Estimates, from a fitted model

For each compound: ML-estimated Debye temperature [K]; ML-estimated thermal conductivity κ [W/(m K)]; ML-estimated bulk modulus [GPa]; ML-estimated enthalpy of formation from the elements [eV/atom]; ML-estimated temperature of fusion [K]
LaSrMgO4 | 450, 2.64, 110, -3.29, 1994
Pb0.92Ba0.08O | 166, 1.48, 28, -1.28, 1103
Gd3B5O12 | 601, 6.4, 170, -3.26, 1720
TaAg3Se4 | 141, 0.97, 22, -0.45, 1063
Ba3Cr2O5P2Sc2 | 332, 2.00, 90, -2.53, 1903
Fe2GeC (space group P6_3/mmc) | 430, 13.0, 160, -0.02, 1334
Ho3BTe6 | 178, 0.86, 43, -1.15, 1391
Na3CaF5 | 451, 4.95, 49, -3.40, 1198